crystal  symmetry  theory  direct absorption at 589 nm [per μm]
Rb₃NbSe₄  #62  ML-r2SCAN+rVV10 shifted to the HSE06 gap  0.0
Ac(CN₂)Cl  #11  ML-r2SCAN shifted to the HSE06 gap  0.0
Tl₂PuCl₆  #162  ML-r2SCAN+rVV10 shifted to the HSE06 gap  0.4
Ti₇Hg₂WO₁₉  #148  ML-r2SCAN shifted to the HSE06 gap  0.0
Rb2NaTlI4  P2/m  ML-r2SCAN+rVV10 shifted to the HSE06 gap  0.0
TlMnBr3  P21/m  ML-r2SCAN+rVV10 shifted to the HSE06 gap  0.0
Nb2Ir2GaBi  I-42d  ML-r2SCAN shifted to the HSE06 gap  20.0
BaNa₂(CO₃)₂  #147  ML-r2SCAN+rVV10 shifted to the HSE06 gap  0.0
KYO2  R-3m  ML-r2SCAN+U shifted to the HSE06 gap  0.0
Cs2Al2O(AsO4)2  P-1  ML-r2SCAN shifted to the HSE06 gap  0.0
C₁₂H₁₆ReN₆O₂S₂  #2  ML-r2SCAN+rVV10 shifted to the HSE06 gap  0.0
P₃S₃F₃  #14  ML-r2SCAN+rVV10 shifted to the HSE06 gap  0.0
Ca₂BeGe₂O₇  #113  ML-r2SCAN shifted to the HSE06 gap  0.0
AgZn₂GaSe₂S₂  #8  ML-r2SCAN+rVV10 shifted to the HSE06 gap  3.1
CeMgTeO₆  #5  ML-r2SCAN shifted to the HSE06 gap+SOC  0.0
Au₂S₅  #9  ML-r2SCAN+rVV10 shifted to the HSE06 gap  6.3